Estimates only: a machine-learned model predicted what each named method would give, and no value below is a calculation or measurement. Some random noise has been added.

When the CuPd(110)/bixbyite-type In2O3(110) boundary decorated with 1.1e15 atoms/cm² of B (remark: not checked against measurements) is treated with ML-DFT (r2SCAN), the relaxed work of separation is 2.2 J m-2.
The impurity-modified work of separation for TaSi2(11-21) covered first with a sheet density of 6.1e14 N atoms per cm² and then with Pb(001) (remark: not checked against measurements), according to ML-DFT (r2SCAN), is 0.45 J m-2.
In the ML-r2SCAN+rVV10 description of the In(101)/polar orthorhombic hafnia-type ZrO2(210) interface after the addition of 12.1 atoms of H per square nanometre (remark: this method failed a lab check: a work of adhesion's change between two substrates), the separation energy per unit area (after relaxation, impurity kept on the side that minimizes the energy) is about 0.3 J m-2.
System: the NiAl(110)-on-VSi-ended V3Si(001) interface carrying 3.8 atoms of N per square nanometre (remark: not checked against measurements); functional: ML-DFT (r2SCAN); impurity-modified work of separation: 2.8 J m-2.
For a system consisting of the Co(0001)/SrO-ended SrTiO3(001) boundary decorated with S at 0.20 monolayer coverage (remark: this method failed a lab check: a work of adhesion's change between two substrates), the ML-r2SCAN+rVV10 separation energy per unit area (after relaxation, impurity kept on the side that minimizes the energy) is 0.5 J m-2.
Applied to Au(111) in contact with Ta-ended Ta2N(0001) across an interface containing H at 0.62 monolayer coverage (remark: this method has passed no lab check, and failed one on pairs that react), ML-r2SCAN+rVV10 gives the relaxed adhesion energy (work per area to split the interface, minimized over which surface keeps the impurity) as 2.6 J m-2.
Property: relaxed work of separation (cost per unit area of detaching the film, with the impurity on the more favourable face); system: Tl(0001) in contact with TaN-ended ε-TaN-type TaN(11-21) across an interface containing 3.8 N atoms per square nanometre (remark: this method has passed no lab check, and failed one on pairs that react); ML-r2SCAN+rVV10 value: 0.9 J m-2.
ML-DFT (r2SCAN) puts the work of separation after relaxation for the Cr(110)/LaOBr(001) interface after the addition of a sheet density of 3.9e14 H atoms per cm² (remark: not checked against measurements) at 0.4 J m-2.
Modelling Pt(001) bonded to Sr-ended SrHfO3(101) with Ti at 12.1 atoms per nm² in between (remark: this method failed a lab check: a work of adhesion's change between two substrates) with ML-r2SCAN+rVV10, one finds that the relaxed separation energy per unit area is 1.7 J m-2.
In the ML-r2SCAN+rVV10 description of Mo(110) on Ti-ended PbTiO3(100) with N at an areal density of 7.7 nm^-2 where the two meet (remark: this method failed a lab check: a work of adhesion's change between two substrates), the work of separation (relaxed, with the impurity staying on whichever surface gives the lower energy) is about 1.42 J m-2.
As for Sn(100) in contact with Al-ended V2AlC(0001) across an interface containing 1 ML of Cl (remark: this method has passed no lab check, and failed one on pairs that react), the work of separation with ML-r2SCAN+rVV10 comes out at about 0.3 J m-2.
Note on Al(111) in contact with MgF2(110) across an interface containing 0.17 ML of Cl (remark: this method failed a lab check: a work of adhesion's change between two substrates): relaxed separation work (lower of the values for leaving the impurity on the film or on the substrate) with ML-r2SCAN+rVV10 is 0.4 J m-2.
For Ag(111) on VSi2(11-21) with Cl at a coverage of 0.57 ML where the two meet (remark: not checked against measurements), the interfacial work of separation (both surfaces relaxed, impurity retained by the one that binds it more strongly) at the ML-DFT (r2SCAN) level of theory is 0.6 J m-2.
For the relaxed separation work for K(110) deposited over C at a dose of 6.6e14 cm^-2 on LaAlO3(11-20) (remark: this method failed a lab check: a work of adhesion's change between two substrates), the ML-r2SCAN+rVV10 value is 0.4 J m-2.
For a layer of Ru(0001) on a substrate of MgO(001) with 0.47 ML of S sandwiched between them (remark: not checked against measurements), the ML-DFT (r2SCAN) relaxed interfacial work of separation is 0.2 J m-2.
If ML-DFT (r2SCAN) is used for AgMg(110) on bixbyite-type In2O3(110) with B at a dose of 9.0e14 cm^-2 trapped beneath the film (remark: not checked against measurements), the resulting work of separation (relaxed separated slabs minus the joined interface, per unit area, with the impurity on its preferred side) is about 1.3 J m-2.
